Estimates, from a fitted model

compound | ML-estimated band gap E_g [electron-volts]
La0.02Y0.98H1.6O0.7: 2.7
VAgHg0.96Sn0.04O4: 2.4
K3.2Rb0.8Hf3Se14: 1.9
Zn3As1.2P0.8: 1.0
BiSbYO4Br: 2.2
CsPbBr1.43Cl1.57: 2.6
NaSnAs0.1P0.9: 0.9
EuSb0.8As3.2S7: 1.4